compound, symmetry, theory, estimated band gap E_g [eV]
sodium trichloride, Pnma, ML-r2SCAN, 2.8
ordered Al0.25Ga0.75BrO4, C2/m, ML-r2SCAN, 3.9